Estimates from a network trained on simulations for possibly hypothetical materials:

- trigonal Rh6MoZn5Y (P-3): ML-r²SCAN imaginary part of the interband dielectric function at 2 eV 27.8